amorphous SiO₂/HfO₂ with a dipole layer of P oxide
functional: ML-r2SCAN meta-GGA
remark: a learned potential made the glass; this method failed a lab check; the HfO2 is largely crystalline
threshold voltage shift ΔV_th: -0.478 V

Ho5Ge3N (P63/mcm)
functional: ML-HSE06 hybrid DFT
remark: 4f levels left out
predicted band gap: 0.00 eV

non-crystalline As₅Sb₁₁Se₈₄ (at.%)
functional: an ML model of a learned potential
density (d): 4.45 g/cm³

HgInS (P312)
functional: ML-r²SCAN+rVV10
compression modulus: 26.3 GPa

ZnS(001) with a TiAl₂ overlayer
functional: ML-r²SCAN with HSE06 band edges
remark: this method failed a lab check
φ_Bn: 0.95 eV

GaP(100) with a ZrIr₂ overlayer
functional: ML-r2SCAN meta-GGA
energy per unit interface area: 0.61 J m-2

Mg4NiO5 (C2/c)
functional: ML-r²SCAN+U
effective mass of a hole (m*_h): 3.4 mₑ

C₁₂H₁₂O₄ (C2/m)
functional: ML-r²SCAN+rVV10
predicted band gap: 3.15 eV

Rb₃Sc₃US₈ (R3m)
functional: ML-r2SCAN meta-GGA
low-frequency dielectric constant: 13.2

Al₄SnS₈ (P4₂/nnm)
functional: ML-r2SCAN meta-GGA
average LTC at room temperature excluding isotope scattering, from r2SCAN Boltzmann transport calculations: 6.2 W/mK

CaZn₇O₈ (P3m1), point defect Vac(O), in the growth that favours it most
functional: ML-r²SCAN with HSE06 band edges
remark: further charges may be stable
defect formation enthalpy with the Fermi energy at midgap: -0.14 eV

tetragonal NiSi₃P₄(100) with a perovskite GdGaO₃(001) overlayer
functional: ML-r²SCAN+rVV10 with HSE06 band edges
remark: 4f levels left out
valence band offset E_v(GdGaO₃) − E_v(NiSi₃P₄): -3.70 eV

hafnium (P6₃/mmc), Cu at infinite dilution
functional: ML-r2SCAN meta-GGA
dissolution energy from the elemental solute: 0.66 eV

Ba₇Ca₇Ga₇NiRu₇ (R3m)
functional: ML-r²SCAN+rVV10
predicted band gap: 0.00 eV

BaHf–SiO₂ interface
functional: ML-r2SCAN meta-GGA
remark: a learned potential made the glass
unrelaxed interfacial separation energy per unit area: 2.57 J m-2

tetragonal Sn(110) deposited on rhombohedral Bi₂Se₃(0001)
functional: ML-r²SCAN+rVV10 with HSE06 band edges
remark: this method failed a lab check
φ_Bn: -0.83 eV